Approximate values from a learned model for real and hypothetical materials (not simulated directly)

[ML-r2SCAN+rVV10] tetragonal SrTe2 (I4/mcm), at 300 K: frequency below which heat is carried (90%) = 87 cm-1
[ML-r2SCAN] monoclinic K3ScTaV3PtO15 (P2_1/m), at 300 K: frequency below which heat is carried (90%) = 417 cm-1
[ML-r2SCAN] SrAlSnN3 (P21), at 300 K: frequency below which heat is carried (90%) = 167 cm-1
[ML-r2SCAN] orthorhombic CaY2Se4 (Immm), at 300 K: frequency below which heat is carried (90%) = 129 cm-1
[ML-r2SCAN+U] orthorhombic Sr4Tc3O10 (Cmce), at 300 K: frequency below which heat is carried (90%) = 331 cm-1
[ML-r2SCAN] monoclinic Sb2OS2 (P2_1/c), at 300 K: frequency below which heat is carried (90%) = 134 cm-1
[ML-r2SCAN+rVV10] tetragonal AgScS2 (P-42_1m), at 300 K: frequency below which heat is carried (90%) = 235 cm-1
[ML-r2SCAN] tetragonal MgSrZn2S4 (I-42m), at 300 K: frequency below which heat is carried (90%) = 138 cm-1
[ML-r2SCAN+rVV10] Fe2PtSe9 (P21), at 300 K: frequency below which heat is carried (90%) = 86 cm-1
[ML-r2SCAN] monoclinic Sc3SbO3 (C2/m), at 300 K: frequency below which heat is carried (90%) = 238 cm-1
[ML-r2SCAN] monoclinic Li4Sr2MgSi2N6 (C2/m), at 300 K: frequency below which heat is carried (90%) = 341 cm-1
[ML-r2SCAN] Zn4Se3S (P3), at 300 K: frequency below which heat is carried (90%) = 77 cm-1
[ML-r2SCAN+U] orthorhombic Sr3YTiScO8 (Amm2), at 300 K: frequency below which heat is carried (90%) = 356 cm-1
[ML-r2SCAN+rVV10] triclinic Al2Ge4O11 (P-1), at 300 K: frequency below which heat is carried (90%) = 255 cm-1
[ML-r2SCAN] tetragonal CdCu2V2O8 (I-42d), at 300 K: frequency below which heat is carried (90%) = 207 cm-1
[ML-r2SCAN+U] rhombohedral ScGaCr2O6 (R3), at 300 K: frequency below which heat is carried (90%) = 206 cm-1
[ML-r2SCAN+U] orthorhombic Sr3InMnCrO8 (Amm2), at 300 K: frequency below which heat is carried (90%) = 273 cm-1
[ML-r2SCAN] tetragonal Ca2SiB2O7 (P-42_1m), at 300 K: frequency below which heat is carried (90%) = 234 cm-1
[ML-r2SCAN] tetragonal ZrSn7Mo7Os7O44 (P4_2nm), at 300 K: frequency below which heat is carried (90%) = 156 cm-1
[ML-r2SCAN+U] monoclinic RbBaLi2CrFe2O7 (P2_1), at 300 K: frequency below which heat is carried (90%) = 217 cm-1
[ML-r2SCAN+U] MnHf4(AsO4)6 (R-3), at 300 K: frequency below which heat is carried (90%) = 166 cm-1
[ML-r2SCAN+rVV10] monoclinic Ag2HgGeTe3S (Cm), at 300 K: frequency below which heat is carried (90%) = 87 cm-1
[ML-r2SCAN] rhombohedral TbSmCu3Bi2Sb2O14 (R-3c), at 300 K: frequency below which heat is carried (90%) = 221 cm-1
[ML-r2SCAN] cubic MgMnCr4Te6Se2 (F-43m), at 300 K: frequency below which heat is carried (90%) = 73 cm-1